Dy2OSF2 (P63/m) was studied in ML-r²SCAN, where its highest phonon frequency equals 589 cm-1. In5La9S21 (R3, no. 146) was studied in ML-r²SCAN, where its highest phonon frequency equals 361 cm-1. BaSr3Zr4O12 (Pm) was studied in ML-r²SCAN, where its highest phonon frequency equals 794 cm-1. Within ML-r²SCAN, La2O12SnTi2W (P42/mnm, no. 136) is found to have a highest phonon frequency of 846 cm-1. Within ML-r2SCAN+U, CrGdO6V (Cc, no. 9) is found to have a highest phonon frequency of 827 cm-1. Na2FeGeSe4 (I-42m) was studied in ML-r²SCAN, where its highest phonon frequency equals 288 cm-1. Ca2O5Y2 (P-3, no. 147) was studied in ML-r²SCAN, where its highest phonon frequency equals 624 cm-1. MgHCl (P4/nmm) was studied in ML-r²SCAN, where its highest phonon frequency equals 1512 cm-1. In4MgSrTe8 (I-4, no. 82) was studied in ML-r2SCAN+rVV10, where its highest phonon frequency equals 250 cm-1. Mn32Co31 (Im-3m) was studied in ML-r²SCAN, where its highest phonon frequency equals 314 cm-1. Within ML-r²SCAN, IrMg2Rh (Cm, no. 8) is found to have a highest phonon frequency of 332 cm-1. Ga6Te3S8O4 (Aea2) was studied in ML-r²SCAN, where its highest phonon frequency equals 734 cm-1.